Neural-network predictions (not simulated directly).

ML-r2SCAN meta-GGA gives amorphous Hf59Si26Mg15 oxide (remark: a learned potential made the glass) an ε(0) of 13.1.
ML-HSE06 hybrid DFT predicts that TmMg5Ga4SiPt in P-62m (remark: 4f levels left out) has an estimated energy band gap of 0.00 eV.
ML-r2SCAN meta-GGA predicts that Al₃Si₂As₃ in Pmn2₁ has an electronic dielectric permittivity ε_el (r2SCAN meta-GGA) of 9.4.
ML-r2SCAN meta-GGA gives a (102) slab of Ti₂PdCu in P4/mmm an E_vac − E_F of 4.14 eV.